Estimates, from a fitted model

For each compound: ML-estimated volume per atom [Å³/atom]; ML-estimated elastic modulus [GPa]; ML-estimated thermal conductivity [W/(m K)]; ML-estimated formation enthalpy [eV/atom]
La$_{0.4}$Ca$_{1.6}$Fe$_{2}$Pb | 23.4 73 1.5 -0.25
O$_{12}$Rb$_{2}$SeW$_{3}$ | 15.33 65 1.4 -2.0
Ho$_{2}$Ba$_{3}$Ge$_{3}$O$_{12}$ | 15.60 122 2.5 -3.0
Pd$_{4}$Mo | 14.62 217 24 -0.09
PrB$_{2}$ClS$_{4}$ | 20.2 54 1.6 -1.3
Li5Yb2PO8 | 10.28 145 3.5 -3.0
NiTaO$_{2}$ | 11.30 213 14 -2.0
Mo$_{11}$O$_{26}$ | 14.21 97 6.4 -1.9